Values estimated by a neural network for known or invented materials (not first-principles results):

[ML-r²SCAN+rVV10 with HSE06 band edges] ZnWO₄ (010) [P2/c] deposited on PdSe₂ (001) [Pbca]: valence band discontinuity ΔEv (positive if higher in ZnWO₄) = -2.7 eV
[ML-r²SCAN+rVV10 with HSE06 band edges] ZrOS (110) [P2₁3] deposited on NdN (100) [Fm3̄m] (remark: 4f levels left out): valence band discontinuity ΔEv (positive if higher in ZrOS) = -1.5 eV
[ML-r²SCAN+rVV10 with HSE06 band edges] Fm-3m LiI(100) on R-3m CdCN2(01-12): valence band discontinuity ΔEv (positive if higher in LiI) = 0.2 eV
[ML-r²SCAN+rVV10 with HSE06 band edges] CaO₂ (001) [I4/mmm] deposited on OsP₂ (101) [Pnnm]: valence band discontinuity ΔEv (positive if higher in CaO₂) = -0.9 eV
[ML-r²SCAN+rVV10 with HSE06 band edges] CaNb₂O₆ (010) [Pbcn] deposited on Ca₂Si (011) [Pnma]: valence band discontinuity ΔEv (positive if higher in CaNb₂O₆) = -4.7 eV
[ML-r²SCAN+rVV10 with HSE06 band edges] Ba₂ZnN₂ (001) [I4/mmm] deposited on Ba₃In₂O₆ (001) [I4/mmm]: valence band discontinuity ΔEv (positive if higher in Ba₂ZnN₂) = 1.8 eV
[ML-r²SCAN+rVV10 with HSE06 band edges] LiZnN (110) [F4̄3m] deposited on BAs (111)A [F4̄3m], coincidence cell 2: valence band discontinuity ΔEv (positive if higher in LiZnN) = -1.3 eV
[ML-r²SCAN+rVV10 with HSE06 band edges] Ca₃BiN (110) [Pm3̄m] deposited on MgS (100) [Fm3̄m]: valence band discontinuity ΔEv (positive if higher in Ca₃BiN) = 3.6 eV
[ML-r²SCAN+rVV10 with HSE06 band edges] MoTe₂ (0001) [P6₃/mmc] deposited on CSe (001) [Pnma]: valence band discontinuity ΔEv (positive if higher in MoTe₂) = 1.1 eV
[ML-r²SCAN+rVV10 with HSE06 band edges] MgSiN₂ (010) [Pna2₁] deposited on CaF₂ (110) [Fm3̄m]: valence band discontinuity ΔEv (positive if higher in MgSiN₂) = 4.3 eV
[ML-r²SCAN+rVV10 with HSE06 band edges] P4/nmm Ba2OTe(001) on Pnma PrScO3(100) (remark: 4f levels left out): valence band discontinuity ΔEv (positive if higher in Ba₂OTe) = 2.2 eV
[ML-r²SCAN+rVV10 with HSE06 band edges] AlInN₂ (010) [Pmc2₁] [wurtzite (10-10)] deposited on BaO (100) [Fm3̄m]: valence band discontinuity ΔEv (positive if higher in AlInN₂) = 0.4 eV
[ML-r²SCAN+rVV10 with HSE06 band edges] BaTe₃ (001) [P4̄2₁m] deposited on CuGaSe₂ (110) [I4̄2d]: valence band discontinuity ΔEv (positive if higher in BaTe₃) = -0.7 eV
[ML-r²SCAN+rVV10 with HSE06 band edges] RbCl (100) [Fm3̄m] deposited on GeAsSe (001) [Pnna]: valence band discontinuity ΔEv (positive if higher in RbCl) = -1.2 eV
[ML-r²SCAN+rVV10 with HSE06 band edges] MoO₃ (100) [Pnma] deposited on Y₆WO₁₂ (112̄0) [R3̄]: valence band discontinuity ΔEv (positive if higher in MoO₃) = -2.3 eV
[ML-r²SCAN+rVV10 with HSE06 band edges] CdTe (100) [F4̄3m] deposited on Ag₂ZnSnS₄ (001) [I4̄2m]: valence band discontinuity ΔEv (positive if higher in CdTe) = 0.7 eV
[ML-r²SCAN+rVV10 with HSE06 band edges] ZrO₂ (100) [Pca2₁] deposited on AlPO₄ (101̄0) [P3₁21]: valence band discontinuity ΔEv (positive if higher in ZrO₂) = 2.3 eV
[ML-r²SCAN+rVV10 with HSE06 band edges] KSmS₂ (101̄4) [R3̄m] deposited on ZnTe (110) [F4̄3m] (remark: 4f levels left out): valence band discontinuity ΔEv (positive if higher in KSmS₂) = -1.2 eV
[ML-r²SCAN+rVV10 with HSE06 band edges] I4/m Ba2CaWO6(101) on Fm-3m ZrO2(110): valence band discontinuity ΔEv (positive if higher in Ba₂CaWO₆) = 0.1 eV
[ML-r²SCAN+rVV10 with HSE06 band edges] P41212 SiO2(101) on P-3m1 CaMg2Sb2(10-11): valence band discontinuity ΔEv (positive if higher in SiO₂) = -4.7 eV
[ML-r²SCAN+rVV10 with HSE06 band edges] CaCN₂ (112̄0) [R3̄m] deposited on Si (100) [Fd3̄m], coincidence cell 2: valence band discontinuity ΔEv (positive if higher in CaCN₂) = -2.4 eV
[ML-r²SCAN+rVV10 with HSE06 band edges] HfSe₃ (101) [P2₁/m] deposited on AgGaTe₂ (103) [I4̄2d]: valence band discontinuity ΔEv (positive if higher in HfSe₃) = -0.1 eV
[ML-r²SCAN+rVV10 with HSE06 band edges] Fm-3m NaCl(110) on R-3m B6As(10-11): valence band discontinuity ΔEv (positive if higher in NaCl) = -3.0 eV
[ML-r²SCAN+rVV10 with HSE06 band edges] PdSe (001) [P4₂/mbc] deposited on InGaSb₂ (100) [P4̄m2] [zincblende (110)]: valence band discontinuity ΔEv (positive if higher in PdSe) = -0.7 eV
[ML-r²SCAN+rVV10 with HSE06 band edges] SrCaGe (001) [Pnma] deposited on BN (110) [F4̄3m]: valence band discontinuity ΔEv (positive if higher in SrCaGe) = 3.5 eV
[ML-r²SCAN+rVV10 with HSE06 band edges] CdCl₂ (0001) [R3̄m] deposited on InSe (0001) [R3m]: valence band discontinuity ΔEv (positive if higher in CdCl₂) = -3.1 eV
[ML-r²SCAN+rVV10 with HSE06 band edges] BaPdS₂ (110) [Cmcm] deposited on ZrS₂ (0001) [P3̄m1]: valence band discontinuity ΔEv (positive if higher in BaPdS₂) = 0.9 eV
[ML-r²SCAN+rVV10 with HSE06 band edges] KNdTe₂ (101̄1) [R3̄m] deposited on Ge (100) [Fd3̄m] (remark: 4f levels left out): valence band discontinuity ΔEv (positive if higher in KNdTe₂) = -1.1 eV
[ML-r²SCAN+rVV10 with HSE06 band edges] Fm-3m NaCl(100) on P-3m1 CaMg2N2(0001): valence band discontinuity ΔEv (positive if higher in NaCl) = -4.2 eV
[ML-r²SCAN+rVV10 with HSE06 band edges] FeSe₂ (010) [Pnnm] deposited on TlAlF₄ (001) [P4/mmm]: valence band discontinuity ΔEv (positive if higher in FeSe₂) = 1.5 eV
[ML-r²SCAN+rVV10 with HSE06 band edges] P-4m2 AlInAs2(001) [zincblende (100)] on I-4 ZnGa2Te4(100): valence band discontinuity ΔEv (positive if higher in AlInAs₂) = 0.6 eV
[ML-r²SCAN+rVV10 with HSE06 band edges] P42/mnm CoF2(101) on P-3m1 Mg3Sb2(10-11): valence band discontinuity ΔEv (positive if higher in CoF₂) = -3.2 eV